ZrIr3 in contact with 4H-SiC (000-1); ML-r²SCAN; specific interfacial energy: 1.22 J m-2
Ba6ZnAu3 in P2_1/c, no. 14, (3 0 -2) surface plane; ML-r²SCAN; specific surface energy: 0.40 J m-2
TmH23C19N8O10 in P-3m1, no. 164; ML-HSE; optical dielectric constant: 2.60
alpha-Li4Zn(PO4)2, (0 0 1) surface plane; ML-r²SCAN; specific surface energy: 0.57 J m-2